# Values estimated by a neural network for real and hypothetical materials (not first-principles results)

compound & space group & case & functional & remark & result \\
\hline
orthorhombic Cu$_3$Sn(001)/zircon-type ZrSiO$_4$(110) interface & - & - & ML-r²SCAN+rVV10 & - & shortest distance across 2.10 Å \\
Ca2ScAg5S6 & C2/m & - & ML-r²SCAN & - & density 4.94 g/cm³ \\
TlMn$_7$ErY$_9$O$_{27}$ & Pm & T/K = 300 & ML-r²SCAN+U & - & lattice thermal conductivity 2.57 W/(m K) \\
LaPd2In2 & P4/nmm & - & ML-r²SCAN & - & interband ε2 (5 eV) 6.18 \\
C$_{12}$H$_{10}$BiBr$_3$N$_2$ & P$\bar{1}$ & - & ML-r²SCAN+rVV10 & - & predicted least direct gap 2.56 eV \\
Cu$_2$Pd$_4$Ca & P4$_2$/mnm & - & ML-r²SCAN & - & universal anisotropy index 0.67 \\
Nb2WU2O14 & C2/m & - & ML-r²SCAN+rVV10 & - & net moment 0.000 μB per atom \\
Cu(001) deposited on MgB$_2$(10$\bar{1}$1) & - & - & ML-r²SCAN+rVV10 & this method failed a lab check & contact angle 65 degrees \\
Ru$_2$ScBa$_3$O$_9$ & P6$_3$/mmc & - & ML-r²SCAN shifted to the HSE06 gap & - & efficiency of an ideal solar cell 0.5 μm thick by direct absorption 25.3 % \\
CaK$_2$As$_2$O$_7$ & P2$_1$/c & - & ML-r²SCAN shifted to the HSE06 gap & - & onset of direct absorption at 10 per μm 6.85 eV \\
Ba2Pm8Ti11 & I4/mmm & neutral Ti vacancy & ML-r²SCAN & 4f moments left out & change of the net moment by a vacancy 1.050 μB \\
CdCu$_2$SiTe$_2$Se$_2$ & Fmm2 & Ba replacing Cd ($\mathrm{Ba_{Cd}}$) & ML-r²SCAN+rVV10 with HSE06 band edges & further charges may be stable & transition level below conduction band (+1/0) 1.22 eV \\